MgSc2S4 (Pbam)
functional: ML-r²SCAN
mean lattice thermal conductivity with one isotope of each element at 300 K by the Boltzmann equation in r2SCAN: 4.6 W/(m K)